Machine-learning estimates, not calculations

With ML-r2SCAN+rVV10, we obtain for a film of Cmc21 barium magnesium fluoride (010) on Pnma La2TiO5(001) a work of separation of 1.15 J/m².
Calculations on a film of R-3m SrSn2As2(0001) on I4/mmm Hf3Te2(001) with ML-r2SCAN+rVV10 yield a work of separation of 0.37 J/m².
With ML-r2SCAN+rVV10, we obtain for Pnma LaAsTe(001) on R-3m Bi2GeTe4(0001) a work of separation of 0.5 J/m².
With ML-r2SCAN+rVV10, we obtain for the interface between copper(111) and O-terminated PtCoO2(0001) (remark: this method has passed no lab check, and failed one on pairs that react) a work of separation of 2.96 J/m².
Calculations on a film of Fm-3m tantalum nitride (100) on Cmcm CaAg(010) with ML-r2SCAN+rVV10 yield a work of separation of 1.18 J/m².
Calculations on a film of Im-3m tantalum(100) on Cmcm BaPd(010) with ML-r2SCAN+rVV10 yield a work of separation of 2 J/m².
Calculations on a film of P63/mmc gallium(II) sulfide (0001) on Fd-3m MgRh2O4(111) with ML-r2SCAN+rVV10 yield a work of separation of 0.88 J/m².
Calculations on Fm-3m BaSe(100) on I4/mmm Ba3In2O6(001) with ML-r2SCAN+rVV10 yield a work of separation of 0.6 J/m².
Calculations on Pm-3m LaZn(110) on Pm-3m PrHg(111) with ML-r2SCAN+rVV10 yield a work of separation of 1.77 J/m².
Calculations on Cmcm NiB(111) on Cmcm ScSi(001) with ML-r2SCAN+rVV10 yield a work of separation of 2.59 J/m².
Calculations on a film of P4/mmm TaRu(110) on P4/mmm BaNb7O9(001) with ML-r2SCAN+rVV10 yield a work of separation of 2.41 J/m².
Calculations on a film of P-3m1 SrMg2Sb2(10-11) on P63mc indium nitride (10-10) with ML-r2SCAN+rVV10 yield a work of separation of 1.24 J/m².
With ML-r2SCAN+rVV10, we obtain for a film of P-6m2 gallium selenide (0001) on P63/mmc lithium peroxide (0001) a work of separation of 0.35 J/m².
With ML-r2SCAN+rVV10, we obtain for I4/mmm Hf3Te2(001) on R-3m LiPb(11-20) a work of separation of 0.43 J/m².
With ML-r2SCAN+rVV10, we obtain for a film of P-3m1 tantalum hemicarbide (01-11) on R-3c Zr3O(10-11) a work of separation of 3.16 J/m².
Calculations on a film of Cmcm scandium monosilicide (111) on Pnma LaAsTe(001) with ML-r2SCAN+rVV10 (remark: this method failed a lab check: work of separation) yield a work of separation of 1.05 J/m².